A fitted model's guesses for known or invented materials (not first-principles results):

crystal  space group  functional  below-gap reflectance
YBO2Te  Cmc21  ML-HSE06  0.13
SrMn$_7$IrF$_{22}$  R$\bar{3}$  ML-HSE06  0.07
YAl$_3$N$_4$  P2/c  ML-r²SCAN  0.16
BaZn$_2$LiV$_2$O$_8$  P$\bar{1}$  ML-HSE06  0.10
Lu$_3$SbP$_{18}$O$_{51}$  Pmmn  ML-r²SCAN  0.052
SrMgSi$_2$O$_6$  C2/c  ML-HSE06  0.063
KTiI$_3$  C2/c  ML-r2SCAN+U+rVV10 and PBEsol+U  0.11
AcFeGe$_2$O$_7$  P2$_1$/c  ML-HSE06  0.10
SiTeS  C2/m  ML-r2SCAN and r2SCAN+rVV10  0.15
Ba3(BO3)(PO4)  P63mc  ML-r²SCAN  0.07
Sr$_2$LaSbO$_6$  R$\bar{3}$  ML-r²SCAN  0.10
BaLa$_2$Tl$_2$O$_7$  P4$_2$/mnm  ML-r²SCAN  0.14
Ba$_2$Ca(GaO$_3$)$_2$  C2/m  ML-HSE06  0.08
YF3  Pnma  ML-r²SCAN  0.051
SrTeO$_4$  I4$_1$/a  ML-HSE06  0.07
MgNiGeO4  Pnma  ML-r2SCAN+U and HSE06  0.08
BaLaAgSeS$_2$  Cmcm  ML-HSE06  0.16
Mg3Al6Ni14Ge2O36  P-1  ML-HSE06  0.15
FrCoF3  Pm-3m  ML-r2SCAN+U and HSE06  0.056
Ca$_5$Hg$_{10}$Se$_{12}$S$_3$  P2/c  ML-HSE06  0.20
K3ScF6  I-43m  ML-r2SCAN+U and HSE06  0.025
ordered Hg$_{0.75}$Mg$_{0.25}$S  P$\bar{4}$3m  ML-HSE06  0.19
Cs$_4$GeCl$_6$  R$\bar{3}$c  ML-r2SCAN and r2SCAN+rVV10  0.066
Cr(NH$_3$)Cl$_3$  P$\bar{1}$  ML-r2SCAN and r2SCAN+rVV10  0.08
LaGeSbO$_6$  P312  ML-r²SCAN  0.10
C$_7$H$_3$ClN$_4$  P2$_1$/c  ML-HSE06  0.08
RbGdTe$_4$  P4/nbm  ML-r2SCAN+rVV10 and PBEsol  0.29
CsTaBr3  C2/m  ML-r2SCAN+U+rVV10 and HSE06  0.11
Na$_3$La$_3$Sn$_2$Se$_2$S$_8$  P$\bar{1}$  ML-HSE06  0.15
Sr$_2$Fe(HTeO$_3$)$_2$(TeO$_3$)$_2$  P$\bar{1}$  ML-HSE06  0.10
LiBO$_2$  I4$_1$/amd  ML-r²SCAN  0.063
AgHgF$_6$  R$\bar{3}$  ML-HSE06  0.15